- TlGe2AsTe4 (R-3m): ML-r2SCAN meta-GGA rigidity modulus 19.4 GPa
- In2MoTeO8 (Cmmm), (1 1 0)-oriented surface: ML-r2SCAN meta-GGA ionization potential 6.26 eV
- Ca2Ga2O5 (Ima2), O_i, in the growth limit that most favours this defect: ML-r2SCAN with HSE06 band edges (remark: further charges may be stable) formation energy for E_F in the middle of the band gap 1.06 eV
- a-As8Ga14S66Sb12: ML-HSE06 hybrid DFT (remark: a learned potential made the glass) estimated electronic gap not counting tail states 2.25 eV
- Y2SiO5 (001) (X2 oxyorthosilicate type)/Al (001) interface: ML-r2SCAN+rVV10 with HSE06 band edges n-SBH 2.47 eV
- CsTl2HgBS5 (P-1): ML-HSE06 hybrid DFT high-frequency relative permittivity 5.33
- CeYZn2As2O2 (P4mm), neutral V_O, O-rich: ML-r2SCAN meta-GGA defect formation energy 6.39 eV
- Sr3ZnRu2O9 (P-3m1): ML-r2SCAN meta-GGA effective mass of electrons 3.5 m_e
- a-Si0.77W0.23O2.23: ML-r2SCAN+rVV10 (remark: a learned potential made the glass) ΔE_form -2.72 eV/atom
- Mg2Ga2Te2S3 (P-3m1), (10-10)-oriented surface: ML-r2SCAN+rVV10 surface energy σ 0.57 J/m^2
- L21 Ru2NbAl: ML-r2SCAN, quasi-harmonic to first order mean linear thermal expansion coefficient at 300 K from r2SCAN 6.0 ×10⁻⁶ K⁻¹
- Sc8TaV3In6N2 (I4/mmm): ML-r2SCAN meta-GGA E_form -0.74 eV/atom